A fitted model's guesses for real and hypothetical materials (not simulated directly):

crystal  space group  case  method  remark  result
non-crystalline Co<sub>0.55</sub>B<sub>0.25</sub>Si<sub>0.2</sub>  -  -  ML-r2SCAN  a learned potential made the glass; the modulus is about 15% above a fully relaxed glass's  Young's modulus of elasticity 207 GPa
orthorhombic PbBe<sub>2</sub>Si<sub>2</sub>O<sub>7</sub>  Pmn2<sub>1</sub>, No. 31  missing Be atom (VBe)  ML-r2SCAN with HSE06 band edges  further charges may be stable  acceptor level (-/0) above E<sub>v</sub> 1.26 eV